Estimates from a network trained on simulations for real and hypothetical materials (not simulated directly):

ML-r2SCAN+rVV10 with HSE06 band edges predicts that F substituting for O (F_O) in V2O3(SeO3)2 in P2_1/c, No. 14 (remark: further charges may be stable) has a charge-state transition level (+/0) referenced to the VBM of 2.45 eV.
ML-HSE06 gives La on Sr's site in Sr6SnO8 in Fm-3m (remark: further charges may be stable) a charge-state transition level (+/0) referenced to the VBM of 4.03 eV.
ML-r²SCAN predicts that a (110)-oriented surface of LiLa2ScPd2 in C2/m, No. 12 has a work function φ of 2.72 eV.
ML-r²SCAN predicts that AuCu on an In2AsP(110) substrate has an interfacial energy of 0.63 J/m^2.
ML-r²SCAN predicts that AlHf metallic glass (remark: a learned potential made the glass; the modulus is about 15% above a fully relaxed glass's) has a Young's modulus of 121 GPa.
ML-r²SCAN predicts that RhMnS2Cl in C2/m, No. 12 has a conduction-band effective mass of 0.99 m0.
ML-r2SCAN with HSE06 band edges gives Y5Si3 on O-terminated diamond(111) (remark: this method failed a lab check) a φ_Bn of 3.90 eV.
ML-r²SCAN gives a (310)-oriented surface of MnRh4 in I4/m, No. 87 a surface energy γ of 2.25 J/m^2.